Predictions of a model fitted to DFT for possibly hypothetical materials (not calculations)

- monoclinic Fe2 Pd6 Si1 in #12: ML-r2SCAN largest intraband plasma frequency 4.58 eV
- monoclinic As3 Ge3 Ni3 Pd3 Sc5 in #6: ML-r2SCAN largest intraband plasma frequency 2.29 eV
- tetragonal Al2 Cu7 Ir1 Pt4 in #123: ML-r²SCAN+rVV10 largest intraband plasma frequency 5.50 eV
- tetragonal Au5 Ba1 Ge1 Mg4 Sn2 in #123: ML-r2SCAN largest intraband plasma frequency 5.04 eV
- rhombohedral Cu1 Ga1 Ir1 Sr1 in #160: ML-r2SCAN largest intraband plasma frequency 5.56 eV
- Ni2Pd9Te in P4/mmm: ML-r2SCAN largest intraband plasma frequency 3.01 eV
- rhombohedral In1 Ni5 in #155: ML-r2SCAN largest intraband plasma frequency 4.52 eV
- orthorhombic Ag1 Fe2 In2 in #59: ML-r2SCAN largest intraband plasma frequency 4.44 eV
- Sc2VRh5B2 in P4/mbm: ML-r2SCAN largest intraband plasma frequency 5.12 eV
- orthorhombic Al3 Cu4 Pt16 Zn1 in #25: ML-r2SCAN largest intraband plasma frequency 4.25 eV
- rhombohedral Nb3 Pt1 Si8 in #160: ML-r2SCAN largest intraband plasma frequency 3.22 eV
- triclinic B7 C1 Mo2 Ti2 in #1: ML-r2SCAN largest intraband plasma frequency 4.56 eV